Ra6Cr3MoN4O12 (I4mm, tetragonal) by ML-r2SCAN → optical permittivity ε_opt 4.69
VZr on amorphous ZrO2 by ML-r2SCAN (remark: a learned potential made the glass; this method failed a lab check) → effective work function (EWF) 3.73 eV